ML-DFT-r2SCAN gives a (1 1 6)-oriented surface of Co4GeNi3 in I4/mmm a surface energy of 2.05 J/m².